| Formula | Space group | Case | Method | Remark | Result |
|---|---|---|---|---|---|
| AlPS4 | P-42c | As replacing S | ML-r2SCAN+rVV10 with HSE06 band edges | further charges may be stable | (0/-1) CTL above the VBM 2.20 eV |
| Rb2Al2P2O (1 1 -1) | P-1 | - | ML-DFT-r2SCAN | - | ionisation energy 3.47 eV |
| Ta2MgTe2S4 (1 1 2) | Cm | - | ML-DFT-r2SCAN | - | ΔE_C* (r2SCAN) 3.81 eV |
| K4Li2I5Br | C2/m | - | ML-r2SCAN+rVV10 | - | K0 13.9 GPa |
| La2Ga2Se3S3 | P2_1/m | - | ML-DFT-r2SCAN | - | estimated band gap 1.65 eV |
| Ba2ZrTiO6 | Fm-3m | N replacing O | ML-DFT-HSE06 | further charges may be stable | (0/-1) CTL above the VBM 1.61 eV |
| Y5Gd3O12 | P1 | - | ML-DFT-r2SCAN | - | hole eff. mass 7.0 m_e |
| amorphous Ti73Ta17Al10 oxide | - | - | ML-DFT-r2SCAN | a learned potential made the glass | static relative permittivity εr 25.5 |
| barium titanate/SrxPb1−xSnO3 (x = 0.5) heterojunction on Sr0.5Pb0.5Hf0.75Ge0.25O3(001) | - | - | an ML model of a dielectric-dependent hybrid+SOC | this method failed a lab check | conduction band offset of Sr0.5Pb0.5SnO3 with respect to BaTiO3 0.33 eV |
| BaTi4O9 | Pmmn | Tm on O's site | ML-DFT-HSE06 | further charges may be stable; 4f levels left out | (+1/0) CTL above the VBM 3.83 eV |
| Ba3SrTa2O9 (01-11) | P-3m1 | from the bulk band edges | ML-DFT-HSE06 | - | ionisation energy 4.69 eV |
| Ca5Pd | Pnma | - | ML-DFT-r2SCAN | - | plasma frequency 2.57 eV |
| 87SiO2–10.7P2O5–2.3Al2O3 glass (mol%) | - | - | ML-r2SCAN+rVV10 | a learned potential made the glass | dens. 2.28 g cm⁻³ |
| Se27As5In61S7 glass | - | - | ML-r2SCAN+rVV10 | a learned potential made the glass | Young's modulus 38.7 GPa |
| YReFe2B2 | R-3m | - | ML-DFT-r2SCAN | - | modulus of rigidity 102 GPa |
| Ag2TeBr6 | R-3 | - | ML-HSEsol | without LO-TO splitting | top zone-centre optical mode 195 cm^-1 |
| Hf3Zr2TiPt7Rh3 | P4/mmm | - | ML-DFT-r2SCAN | - | modulus of rigidity 92 GPa |
| BaVSe4 | Pna2_1 | vanadium on the Ba site | ML-r2SCAN+rVV10 with HSE06 band edges | further charges may be stable | (0/-1) CTL above the VBM 1.13 eV |
| CdCuAg2F8 | P-4m2 | - | ML-DFT-HSE06 | - | estimated band gap 2.15 eV |
| Ca2GaNbO6 | Fm-3m | (211) surface | ML-DFT-r2SCAN | - | surface energy γ 1.34 J m-2 |
| CaY2O4 | Pnma | - | ML-PBE0 | - | clamped-ion dielectric permittivity ε(∞) 3.65 |
| amorphous Si68Sc17H10O5 at 2.292 g/cm³ | - | - | ML-r2SCAN+rVV10 | a learned potential made the glass | energy of formation from the elements -0.29 eV/atom |
| BaLi2SnSe2S2 | C2 | - | ML-r2SCAN+rVV10 | without LO-TO splitting | top zone-centre optical mode 392 cm^-1 |
| Sc | Fm-3m | dilute Hf solute | ML-DFT-r2SCAN | - | solution energy referenced to the solute's elemental chemical potential 0.41 eV |